| crystal | symmetry | case | functional | energy to exchange two nearby atoms [eV] |
|---|---|---|---|---|
| Mn3NbB12Ir4Pd4 | I4/m | Nb–Ir antisite pair, charge: 0 | ML-DFT (r2SCAN) | 1.3 |
| Co5Si2B | I4/mcm | B–Si antisite pair, charge: 0 | ML-DFT (r2SCAN) | 0.9 |
| Sc2(CN2)3 | R-3c | C and N on each other's sites, charge: 0 | ML-DFT (r2SCAN) | 2.9 |
| Ta3As | I-4 | As–Ta antisite pair, charge: 0 | ML-DFT (r2SCAN) | 2.9 |
| Sr2CuGa3Al4 | P-4m2 | Cu–Ga antisite pair, charge: 0 | ML-DFT (r2SCAN) | -0.1 |
| Ag2CdGeS4 | I-4 | Ag and Cd on each other's sites, charge: 0 | ML-DFT (r2SCAN) | 0.3 |
| SrFeO3 | C2/m | Fe–Sr antisite pair, charge: 0 | ML-r2SCAN+U | 4.4 |
| Ag4NiO6 | R-3c | Ni and Ag on each other's sites, charge: 0 | ML-DFT (r2SCAN) | 0.7 |
| DyAuAl | Pnma | Au–Al antisite pair, charge: 0 | ML-r2SCAN+rVV10 | 0.9 |
| InPO4 | P2/c | In–P antisite pair, charge: 0 | ML-DFT (r2SCAN) | 5.0 |
| Y2Sc2C | P-3m1 | Sc–Y antisite pair, charge: 0 | ML-DFT (r2SCAN) | 0.4 |
| Ba4Fe3O10 | I4/mmm | Fe–Ba antisite pair, charge: 0 | ML-r2SCAN+U | 5.1 |
| Ti4GaC2 | P63/mmc | Ti–Ga antisite pair, charge: 0 | ML-DFT (r2SCAN) | 3.9 |
| BaPt2Sn2 | P21/c | Sn and Pt on each other's sites, charge: 0 | ML-DFT (r2SCAN) | 2.1 |
| Nb3Ag2 | I4/mmm | Ag–Nb antisite pair, charge: 0 | ML-DFT (r2SCAN) | 1.2 |
| Ta2NbN4 | I4/mmm | Ta–Nb antisite pair, charge: 0 | ML-DFT (r2SCAN) | -0.4 |
| LiCr2TiSe6 | P-3m1 | Cr–Ti antisite pair, charge: 0 | ML-r2SCAN+rVV10 | 0.0 |
| W3SiN5 | P312 | Si–N antisite pair, charge: 0 | ML-DFT (r2SCAN) | 7.5 |
| CaZnAl | Pnma | Zn and Al on each other's sites, charge: 0 | ML-DFT (r2SCAN) | 0.1 |
| ullmannite-type PdSbTe | - | Sb–Pd antisite pair, charge: 0 | ML-DFT (r2SCAN) | 2.2 |
| Cr2Ni7O6 | C2/m | Cr–Ni antisite pair, charge: 0 | ML-DFT (r2SCAN) | 1.0 |
| Li3Se4 | C2/m | Li–Se antisite pair, charge: 0 | ML-r2SCAN+rVV10 | 1.3 |
| NbIn8Pd7Rh4 | I4/mmm | Pd–In antisite pair, charge: 0 | ML-DFT (r2SCAN) | 1.0 |
| ScIr4Sn | F-43m | Sc–Sn antisite pair, charge: 0 | ML-DFT (r2SCAN) | -0.1 |